ML-r2SCAN gives CuMoRh<sub>2</sub> [P4/mmm] a Drude plasma energy ħΩ_p of 6.54 eV. ML-r²SCAN, from the Fermi surface predicts that B<sub>6</sub>NbSc<sub>2</sub>V<sub>6</sub> [P2/m] has a direction-averaged plasma frequency of 3.03 eV. ML-r2SCAN predicts that Al<sub>3</sub>Ba<sub>2</sub>Ga<sub>4</sub>Mg [P-4m2] has a Drude plasma energy ħΩ_p of 3.78 eV. ML-r2SCAN predicts that In<sub>3</sub>MgRh<sub>4</sub>Sc<sub>2</sub> [P-4m2] has a Drude plasma energy ħΩ_p of 3.73 eV. ML-r²SCAN+rVV10, from the Fermi surface predicts that AsHgIr [F-43m] has a direction-averaged plasma frequency of 5.51 eV. ML-r2SCAN gives Ta2Ni3Cu [P63/mmc] a Drude plasma energy ħΩ_p of 3.15 eV. ML-r2SCAN predicts that Ag<sub>3</sub>BaPd<sub>4</sub>SnSr [P-4m2] has a Drude plasma energy ħΩ_p of 3.96 eV. ML-r2SCAN gives AgCdCo<sub>4</sub>FeY<sub>2</sub> [P4<sub>2</sub>/mcm] a Drude plasma energy ħΩ_p of 3.31 eV. ML-r2SCAN gives Tc<sub>2</sub>ZnZr<sub>3</sub> [P4/mmm] a Drude plasma energy ħΩ_p of 4.62 eV. ML-r2SCAN predicts that IrSc<sub>8</sub>Zn<sub>2</sub> [C2/m] has a Drude plasma energy ħΩ_p of 1.55 eV. ML-r²SCAN, from the Fermi surface predicts that Fe<sub>6</sub>Hf<sub>12</sub>Si<sub>7</sub>Zn [P-62m] has a direction-averaged plasma frequency of 1.90 eV. ML-r2SCAN predicts that Pt<sub>4</sub>Sc [C2/m] has a Drude plasma energy ħΩ_p of 3.95 eV. ML-r2SCAN predicts that C<sub>2</sub>Cu<sub>4</sub>La [R-3m] has a Drude plasma energy ħΩ_p of 4.14 eV. ML-r2SCAN predicts that Ag<sub>5</sub>Al<sub>3</sub>CrYZn<sub>2</sub> [Cmm2] has a Drude plasma energy ħΩ_p of 3.68 eV. ML-r2SCAN gives Mg<sub>2</sub>PdZn [P4/mmm] a Drude plasma energy ħΩ_p of 7.59 eV. ML-r2SCAN predicts that Au5Pt6Ga [Immm] has a Drude plasma energy ħΩ_p of 5.76 eV.